However they are worded, all statements below give machine-learned estimates of the named method's results, not calculations or measurements. Some random noise has been added.

Next is V(110) on ZrO2(110) (polar orthorhombic hafnia structure) with 8.1 atoms/nm² of Mg between them (remark: this method failed a lab check: a work of adhesion's change between two substrates), where estimated r²SCAN+rVV10 puts the relaxed work of separation (impurity left on the energetically preferred surface) at 1.68 J/m².
Note on the YZn (relaxed from COD 1541248)/Si(110) heterointerface hosting the Be_Si substitutional defect (remark: an idealized interface): best-site segregation energy (interface minus semiconductor interior) with estimated r2SCAN meta-GGA is -2.7 eV.
The E_bind (positive if bound) for neutral pair from neutral constituents for Se on Ge's site next to W on Ge's site in zinc-blende SiGe (F-43m, an ordered alloy), according to estimated HSE06 hybrid DFT, is 1.3 eV.
For the Bi(0001)/MgB-terminated MgB2(10-14) (aluminium diboride structure) stack with 3.9e14 atoms/cm² of O between the layers (remark: not checked against measurements), the interfacial work of separation expected from estimated r2SCAN meta-GGA is 0.57 J/m².
Estimated HSE06 hybrid DFT predicts the E_bind for neutral pair from neutral constituents (isolated defects minus complex) for the Cr–S complex (Cr_Ge–S_i) in zinc-blende SiGe (ordered arrangement of the alloy atoms) to be 1.8 eV.
Evaluating the binding energy (neutral pair from neutral constituents, energy cost of separating the pair) for the aluminum-zirconium pair ($\mathrm{Al_{i}}$–$\mathrm{Zr_{i}}$) in α-Ge with estimated HSE06 hybrid DFT gives 1.26 eV.
The dopant segregation energy (best interface site relative to the semiconductor interior, negative if the interface is preferred) for interstitial Ti at the interface between Ta3Sn and Si(110) (remark: an idealized interface), according to estimated r2SCAN meta-GGA, is -2.57 eV.
System: Na at an interstitial site at the Si(110) face beneath a layer of VN (remark: an idealized interface); functional: estimated r2SCAN meta-GGA; segregation energy (energy change on moving the dopant from inside the semiconductor to its most stable interface site): about -1.6 eV.
[estimated HSE06 hybrid DFT] The cluster binding energy (isolated neutral vacancy and dopants minus the neutral cluster) for a vacant site bordered by one N and two P in substitutional positions in diamond-cubic Ge (Fd-3m) is 4.6 eV.
Estimated solute segregation energy (energy with the dopant at its preferred interface site less that with it in the semiconductor) for Zr at an interstitial site at the interface of RhGa (relaxed from COD 1540930) on Si(111) (remark: an idealized interface) (estimated r2SCAN meta-GGA): -2.8 eV.
According to estimated HSE06 hybrid DFT, the Eb (> 0 is attractive) for neutral defects for the Ag interstitial complexed with the Hf interstitial in 2H-MoS₂ equals about 0.4 eV.
Estimated HSE06 hybrid DFT predicts the pair binding energy for neutral defects (positive = bound) for B on Si's site next to Cr on Ge's site in zinc-blende SiGe (F-43m, an ordered alloy) to be about 0.8 eV.
Note that the estimated HSE06 hybrid DFT binding energy (positive if they attract) (between neutral defects) for a defect pair of substitutional Li and Au at an interstitial site in Ge (germanium) is 3.1 eV.
Our estimated r²SCAN+rVV10 estimate of the work of adhesion (energy per area to part the interface into relaxed surfaces, leaving the impurity where the energy is lower) for an interface holding N impurities at 5.7e14 cm⁻² between Rh(111) and LaAlO3(10-10) (rhombohedral perovskite structure) (remark: this method failed a lab check: a work of adhesion's change between two substrates) is about 0.9 J/m².
For a system consisting of H_Ge–Cr_i in zinc-blende SiGe (long-range-ordered alloy), the estimated HSE06 hybrid DFT E_bind (neutral defects, energy cost of separating the pair) is about 2.4 eV.
The estimated HSE06 hybrid DFT functional places the binding energy (positive if they attract) (between neutral defects) for Pd on Si's site next to interstitial F in α-quartz SiO2 (P3221) at 2.6 eV.
